A fitted model's guesses for materials that may not exist (not simulated directly):

ML-r2SCAN gives a (010)-oriented surface of Na₂O₂(CBr₂) (space group P1) (from the bulk band edges) a VBM depth below vacuum of 6.59 eV. ML-r2SCAN gives SiYAlON glass (28.6 at.% Si, 4.5 at.% Y, 4.5 at.% Al, 45.5 at.% O and 16.8 at.% N) (remark: a learned potential made the glass) a formation energy per atom of -2.46 eV per atom. ML-r2SCAN predicts that SiYON glass (35.6 at.% Si, 1.5 at.% Y, 42.2 at.% O and 20.8 at.% N) (remark: a learned potential made the glass) has a formation energy per atom of -2.22 eV per atom. ML-HSE06 predicts that Te-Ge-Sb-S glass (18 at.% Ge, 16 at.% Sb and 11 at.% S, balance Te) (remark: a learned potential made the glass) has a predicted energy gap excluding band tails of 1.37 eV. ML-PBEsol predicts that Ti4Os7Ge6 (space group Pmm2) has a shear modulus μ of 103 GPa. ML-r2SCAN gives ordered KRb₀.₂₅Na₀.₇₅SiO₃ (space group Ama2) a total (electronic + ionic) dielectric constant of 7.3. ML-HSE06+SOC predicts that Al0.1875Ga0.8125N/ZnO on Al0.1875Ga0.8125N(10−10) (remark: this method failed a lab check) has a valence band offset Ev(first layer) − Ev(second layer) of -0.22 eV. ML-r2SCAN+rVV10 predicts that Rb₃ScSb₂(010) (space group Ibam) (from the bulk band edges) has a VBM depth below vacuum of 2.11 eV. ML-r2SCAN with HSE06's shift predicts that amorphous Si30Ti31Te39 (remark: a learned potential made the glass; this method failed a lab check) has a predicted Tauc optical gap of 1.50 eV. ML-HSE06 predicts that Tb₃Si₂Se₈I (space group C2/c) has an optical permittivity ε_opt of 6.61. ML-r2SCAN+U predicts that Cs₁₂Mg₂Ni₁₁F₃₈ (space group Fmm2) has an electron effective mass of 18.4 m0. ML-r2SCAN gives the (100) surface of Gd2Os (space group Pnma) a work function Φ of 2.78 eV.